Surrogate-model predictions

crystal & theory & remark & interfacial work of separation [J m⁻²] \\
\hline
SrSn$_{2}$As$_{2}$ (0001)/InP (111)B & ML-estimated r2SCAN+rVV10 & this method failed a lab check: work of separation & 0.49 \\
P6/mmm ThIr5(10-10) on Fm-3m Ca(100) & ML-estimated r2SCAN+rVV10 & - & 3.17 \\
LiZn (111)/K$_{2}$SiF$_{6}$ (111) & ML-estimated r2SCAN+rVV10 & this method failed a lab check: work of separation & 0.44 \\
Nb$_{3}$Au (100)/Zr$_{3}$GeO$_{8}$ (001) & ML-estimated r2SCAN+rVV10 & this method failed a lab check: work of separation & 2.27 \\
Cu$_{3}$Au (100)/Nb$_{2}$AlC (0001) & ML-estimated r2SCAN+rVV10 & - & 4.62 \\
Pd$_{2}$Si (0001)/NiSi$_{2}$ (111) & ML-estimated r2SCAN+rVV10 & - & 2.99 \\
Ho$_{2}$O$_{2}$Se (0001)/Rb$_{2}$Te (111) & ML-estimated r2SCAN+rVV10 & - & 0.18 \\
hexagonal C (0001)/MgAg (111) & ML-estimated r2SCAN+rVV10 & - & 0.65 \\